crystal & space group & method & birefringence at long wavelengths \\
\hline
monoclinic Cl18 In2 Li3 Rb6 Y1 & P2$_1$/c, monoclinic & ML-r2SCAN+rVV10 shifted to the HSE06 gap & 0.005 \\